A fitted model's guesses (not calculations)

Crystal	Space group	System	Functional	Remark	Result
Hf3Au2Zn	R3m	-	ML-r2SCAN	-	B0 139 GPa
Sb55Ga32In13 glass	-	-	ML-r2SCAN+rVV10	a learned potential made the glass	mass density (ρ) 6.01 g/cm^3
Nb7Ir22Zn7	C2/m	-	ML-r2SCAN	-	formation energy from the elements -0.50 eV atom⁻¹
Mg4Co3Au	P4/mmm	-	ML-r2SCAN	-	estimated band gap 0.00 eV
monolayer WSe2 on Pt3Sn(111)	-	-	ML-r2SCAN+rVV10 with HSE06 band edges	this method failed a lab check	Schottky barrier Φn 0.97 eV
BaMgMnTe3	Cmcm	-	ML-r2SCAN+rVV10	-	formation energy from the elements -1.24 eV atom⁻¹
KSr2CaGa2N2	Amm2	-	ML-r2SCAN	-	formation energy from the elements -0.58 eV atom⁻¹
C8H7NO2	P21	-	ML-r2SCAN	-	effective mass of a hole (m*h) 7.1 m_0
Zn2ZrO4	Imma	-	ML-r2SCAN	-	static dielectric constant 23.3
Ta2Si (112) surface	Pnma	-	ML-r2SCAN	-	surface energy per unit area 2.65 J/m²
Dy2H3Br3	P-1	-	ML-r2SCAN	-	B0 24.4 GPa
Ca4BC	Imma	-	ML-r2SCAN	-	intrinsic resistivity at 300 K 18.5 μΩ-cm
BiSbSiO6	P-31c	-	ML-r2SCAN, quasi-harmonic to first order	-	direction-averaged linear expansion coefficient αL(300 K) computed with the r2SCAN functional 5.9 10⁻⁶/K
In0.6875Ga0.3125As0.625Sb0.375/InxAl1−xAs (x = 0.9375) interface, (001) orientation, at the in-plane lattice constant of InAs	-	-	ML-HSE06 + spin-orbit coupling	this method failed a lab check	CBO (In0.9375Al0.0625As − In0.6875Ga0.3125As0.625Sb0.375) -0.13 eV
NaRb(IO3)2	Pm	-	ML-r2SCAN	-	effective mass of a hole (m*h) 1.63 m_0
Sr2CuFeSn2O6	P1	-	ML-HSE06	-	estimated band gap 1.92 eV
1L PtSe2/Os(10-10) interface	-	-	ML-r2SCAN+rVV10 with HSE06 band edges	this method failed a lab check	Schottky barrier Φn 1.30 eV
S49As33Se12Ga6 glass	-	-	ML-HSE06	a learned potential made the glass	estimated band gap excluding tail states 2.37 eV
ordered InAs0.5P0.5	I-42d	O-for-P substitution	ML-HSE06	further charges may be stable	charge-state transition level (+1/0) referenced to the VBM 0.90 eV
Dy2Ta3Ge4 (201) surface	Pnma	-	ML-r2SCAN	-	DFT-r2SCAN adsorption energy of atomic hydrogen -1.18 eV
Ta2C	I4_1/a	-	ML-r2SCAN	-	intrinsic resistivity at 300 K 32.4 μΩ-cm
Hf3Zn3N	Fd-3m	-	ML-r2SCAN	-	intrinsic resistivity at 300 K 127 μΩ-cm
K2EuTa5O15	Pbam	Eu on the Ta site, in the growth that favours it most	ML-r2SCAN with HSE06 band edges	further charges may be stable	formation energy for EF in the middle of the band gap 1.85 eV
BaPt5	P6/mmm	neutral Ba vacancy, Ba-rich	ML-r2SCAN	-	E_form 5.16 eV